These calculated values have been blurred a little, so none is exact.

In approximate DFT-HSE06, the energy at the Ga site in bulk In0.25Ga0.75As relative to the main interface site associated with interfacial Si occupying Ga or In lattice sites in the In0.25Ga0.75As/GaAs(001) heterostructure (1.56×10¹⁴ per cm²) is about -0.03 eV.
If approximate DFT-r2SCAN is used for S in place of Ge or Si at the interface of Si0.5Ge0.5 on Ge(001) (1.55×10¹⁴ per cm²) (remark: the alloy is an ordered stand-in), the resulting ΔE (substituting for Ge in Ge atomic layer 3, relative to the main interface site) is about 0.24 eV.
In this work, the energy for Ge-site substitution in the second atomic layer of Ge with respect to the main interfacial site for the Ge/Si(110) heterostructure with an interfacial Ge or Si atom replaced by Sb (1.59×10¹⁴ per cm²) at the approximate DFT-r2SCAN level is -0.02 eV.
The approximate DFT-r2SCAN result for the energy at an interstitial site in the interface with respect to the main interfacial site of Li (interstitial) at the boundary between the GaAs layer and the underlying Ge(001) (1.55×10¹⁴ per cm²) is about 0.04 eV.
With the approximate DFT-r2SCAN functional, the energy change on moving the impurity from the main interface site to a substitutional site in the first germanium atomic layer for the Ge/Si(001) heterostructure with an interfacial Ge or Si atom replaced by Tl (1.69×10¹⁴ per cm²) works out to about 0.17 eV.
The predicted energy change on moving the impurity from the main interface site to a substitutional site in the first silicon atomic layer for the Ge/Si(001) heterostructure with an interfacial Ge or Si atom replaced by Mg (1.69×10¹⁴ per cm²), using approximate DFT-r2SCAN, is 0.49 eV.
Q: What is the approximate DFT-r2SCAN energy at the As site in bulk GaAs relative to the main interface site for interfacial Se occupying As or P lattice sites in the In0.5Ga0.5P/GaAs(001) heterostructure (1.56×10¹⁴ per cm²)? A: 0.09 eV.
We consider the Ge/Si(001) heterostructure with an interfacial Ge or Si atom replaced by Pb (1.69×10¹⁴ per cm²), for which the approximate DFT-HSE06 site energy w.r.t. the main interface site (substitutional, bulk-like Ge) is 0.01 eV.
The short answer is that the approximate DFT-HSE06 energy at the As site in bulk GaAs relative to the main interface site for Te incorporated on the As sublattice at the Al0.25Ga0.75As-on-GaAs(001) interface (1.56×10¹⁴ per cm²) is about -0.01 eV.
